Calculated results with some random noise added

AlN (space group P63mc), Ge atom at an interstitial site with charge +4, wurtzite by approximate r2SCAN (remark: In r2SCAN a form with the displaced host atom further from the guest, or the host further rearranged, lies up to 0.5 eV below the lowest compact form) → kinetic barrier to long-range diffusion (within the (0 0 1) plane) 2.3 eV
monoclinic HfO2, Sr on Hf's site next to Y on Hf's site by approximate HSE06 (remark: the host may rearrange around Sr_Hf–Y_Hf(0); the host may rearrange around Sr_Hf–Y_Hf(-1)) → transition level above valence band (0/-1) 0.69 eV